Neural-network predictions for known or invented materials (not calculations).

ML-r²SCAN+rVV10 predicts that arsenic telluride (001) [C2/m] on top of zirconium dodecaboride (111) [Fm3̄m] has a shortest distance across of 2.15 Å.

ML-r²SCAN+rVV10 predicts that non-crystalline Si₆₉C₂₅N₆ (at.%, ρ = 2.650 g/cm³) (remark: a learned potential made the glass) has a mean bond length of 2.086 Å.

ML-r²SCAN gives YZrHf₂ (P4/mmm, tetragonal) a permittivity at 633 nm (ε1) of -5.9.

ML-r²SCAN gives MnIr₂B₂ (I4/mmm, tetragonal) a volume of 11.2 Å³/atom.